hexagonal GaN (10-10)/tetragonal HfO2 (100) | ML-r2SCAN+rVV10 (remark: this method failed a lab check) | interfacial work of separation: 1.69 J/m^2
WN (0001)/RhSi (100), lattice match 4 | ML-r2SCAN+rVV10 (remark: this method failed a lab check) | interfacial work of separation: 4.74 J/m^2
SiC (111)B (F-43m)/Ca2Si (001) | ML-r2SCAN+rVV10 (remark: this method failed a lab check) | interfacial work of separation: 2.75 J/m^2
TiB (001)/α-W (100) | ML-r2SCAN+rVV10 (remark: this method failed a lab check) | interfacial work of separation: 6.45 J/m^2